Estimated by a model fitted to DFT

Formula & Case & Theory & Remark & (+/2+) defect level above the top of the valence band [eV] \\
\hline
baddeleyite-type HfO₂ & Nᵢ-B(Hf) complex & estimated HSE & shallow levels aren't counted & 1.67 \\